Within ML-r2SCAN meta-GGA, NbVO5 (100) (Pnma) (from the bulk band edges) is found to have an ionization potential (IP) of 8.71 eV.
Within ML-r2SCAN+rVV10, ZnC4N2H4Cl2 (010) (Cmmm) (from the bulk band edges) is found to have an ionization potential (IP) of 6.98 eV.
Within ML-r2SCAN+rVV10, the (010) surface of CaYKSe3 (Cmcm) (from the bulk band edges) is found to have an ionization potential (IP) of 3.52 eV.
Within ML-r2SCAN meta-GGA, the (10-14) surface of CaCuO2 (R-3m) (from the bulk band edges) is found to have an ionization potential (IP) of 4.20 eV.
Within ML-r2SCAN meta-GGA, beta-Gd2B4O9 (100) (from the bulk band edges) is found to have an ionization potential (IP) of 6.58 eV.
Within ML-HSE06 hybrid DFT, Mg5BaO6 (10-1) (C2/m) (from the bulk band edges) is found to have an ionization potential (IP) of 4.84 eV.
Ag2FeSiS4 (110) (Pmn21) (from the bulk band edges) was studied in ML-r2SCAN+rVV10, where its ionization potential (IP) equals 5.36 eV.
The (11-20) surface plane of Bi3(SeO6)(BO3) (P63) (from the bulk band edges) was studied in ML-r2SCAN meta-GGA, where its ionization potential (IP) equals 6.29 eV.
Within ML-r2SCAN meta-GGA, the (110) surface of NaVO3 (Pbcm) (from the bulk band edges) is found to have an ionization potential (IP) of 8.03 eV.
Within ML-HSE06 hybrid DFT, the (10-11) surface of Ni6Ga2O9 (P-31m) (from the bulk band edges) is found to have an ionization potential (IP) of 6.26 eV.
The (0001) surface of YFeSc2O6 (P63/mmc) (from the bulk band edges) was studied in ML-r2SCAN meta-GGA, where its ionization potential (IP) equals 5.57 eV.
Within ML-HSE06 hybrid DFT, Ba5As3F (101) (I4/mcm) (from the bulk band edges) is found to have an ionization potential (IP) of 2.62 eV.